{"formula": "NbGe2/CdS (10-10) stack", "xc": "ML-r2SCAN", "interface energy [J/m²]": 1.10}
{"formula": "InLa3S6", "sg": "R3, no. 146", "case": "In-site Eu", "xc": "ML-r²SCAN with HSE06 band edges", "remark": "further charges may be stable", "transition level above valence band (0/-1) [eV]": 1.63}
{"formula": "SnCa2O4", "sg": "P4122, no. 91", "case": "Ca hopping between interstitial positions, ion charge: 2, path: the easiest", "xc": "ML-r²SCAN on a learned potential's paths", "migration barrier [eV]": 0.42}
{"formula": "Ir (001)/NaCl (001) (rock salt type) interface", "xc": "ML-r²SCAN+rVV10", "remark": "this method failed a lab check", "work of separation [J/m²]": 0.55}
{"formula": "Zn2Ag2Hg4Se7", "sg": "P41212", "case": "(100) surface", "xc": "ML-r²SCAN+rVV10", "surface energy [J/m²]": 0.37}
{"formula": "KTaO3/KTa0.75Sb0.25O3 heterostructure, strained to KNbO3 (001)", "xc": "an ML model of a dielectric-dependent hybrid+SOC", "remark": "this method failed a lab check", "electron barrier from the first layer into the second [eV]": 0.17}
{"formula": "Sn7Zr3Li6Te21", "sg": "R-3, no. 148", "case": "(0001)-oriented surface", "xc": "ML-r²SCAN+rVV10", "surface energy [J/m²]": 0.18}
{"formula": "Ca4Te2WSeO16", "sg": "C2/m, no. 12", "xc": "ML-r2SCAN", "electronic permittivity by r2SCAN": 3.67}
{"formula": "W10TiTa2N4", "sg": "P4/nmm, no. 129", "case": "(001)-oriented surface", "xc": "ML-r2SCAN", "work function [eV]": 2.76}
{"formula": "Nb2LuGdBaO9", "sg": "Cm, no. 8", "xc": "ML-r2SCAN", "remark": "without LO-TO splitting", "highest zone-center phonon frequency [cm⁻¹]": 829}
{"formula": "Ba2Ir", "sg": "P-3m1", "case": "(11-20) surface", "xc": "ML-r²SCAN+rVV10", "surface energy [J/m²]": 0.40}
{"formula": "P-3m1 MgBr2(0001) on Ibam Ba2ZnBi2(010)", "xc": "ML-r²SCAN+rVV10 with HSE06 band edges", "valence offset (film less substrate) [eV]": -5.27}
{"formula": "Ca2Li2TeO6", "sg": "C2/m, no. 12", "xc": "ML-r2SCAN", "estimated band gap [eV]": 3.89}
{"formula": "La2Zn7CoGe3Rh6", "sg": "P63/mmc", "case": "(10-11) surface", "xc": "ML-r²SCAN+rVV10", "work function [eV]": 3.97}
{"formula": "Pd(111) on TiB(101) (FeB structure)", "xc": "ML-r²SCAN+rVV10", "remark": "this method failed a lab check", "work of separation [J/m²]": 4.46}
{"formula": "amorphous NbSbTe (atomic ratio Nb:Sb:Te = 42:24:34)", "xc": "ML-r²SCAN+rVV10", "remark": "a learned potential made the glass", "density [g/cm³]": 6.57}